According to ML-DFT-r2SCAN, Fe2 Rh8 Sc1 Sn4 (space group I4/m, no. 87) has a visible light transmittance of a 10 nm film of 21 %. According to ML-DFT-r2SCAN, KRhZnSi2 (space group I4mm) has an intensity reflection coefficient at 550 nm of 50 %. At the ML-DFT-r2SCAN level, B8 Cu1 Sc2 W5 (space group P4/nmm, no. 129) shows an imaginary part of the interband dielectric function at 5 eV of 11. At the ML-DFT-r2SCAN level, cubic Laves phase CeNi₂ shows an energy of the lowest non-ferromagnetic order relative to the ferromagnetic state of 2 meV per magnetic atom. At the ML-r2SCAN + spin-orbit coupling level, Br3 Ge1 I3 Na2 Sn1 (space group R3, no. 146) shows a linear-in-k valence-band spin-splitting parameter of 0.341 eV Å. At the ML-r2SCAN+rVV10 level, amorphous Hf66Si18Cu16 oxynitride with 50% N (remark: a learned potential made the glass) shows an average cation coordination of 5.4. According to ML-DFT-r2SCAN, Ba10 Cr1 Rh1 Sc1 Sr6 (space group Pm, no. 6) has an intensity reflection coefficient at 650 nm of 57 %. At the ML-DFT-r2SCAN level, Y4CoZn12 (space group Im-3m) shows a hydrostatic bulk modulus of 81 GPa.